Surrogate-model predictions

bulk 2H-MoS2, C on the S site paired with a Te_S substitution
functional: ML-estimated HSE06
charge-conserving binding energy for C_S(0) + Te_S(0) → C_S–Te_S(0): 0.37 eV